Estimates, from a fitted model

Worth remembering: Li3TiF7 has an ML-estimated thermal conductivity λ of 2.3 W/(m K).
Sample: SiPb3O5. Known ML-estimated refraction index: 2.28.
// the europium sulfide Eu2S3: ML-estimated fundamental gap is 2.06 eV
The ML-estimated characteristic Debye temperature of the lithium copper nitride LiCuN2 is of order 430 kelvins.
OK so KMn2GeO8 has an ML-estimated refractive index of 2.0.
A: cadmium monochloride has an ML-estimated formation energy of -1.02 eV/atom.
Recall: the ML-estimated enthalpy of formation of K5La2Au3Se10 is -1.12 eV per atom.
the zirconium tungsten oxide ZrW3O8 sample notes — ML-estimated atomic volume Ω should be 11.34 Å³.
The ML-estimated lattice constant a shown by TlFe3Li6S2O14 (R32, No. 155) is 9.37 Angstrom.
the cesium lithium oxide CsLiO (Cmce, No. 64)'s ML-estimated energy of formation is -1.60 eV/atom.
As for Na3Tl3Cr2Se9, its ML-estimated band gap is 2.51 electron-volts.
Assume the ML-estimated volume per atom of CdHCl is 19.74 Å³.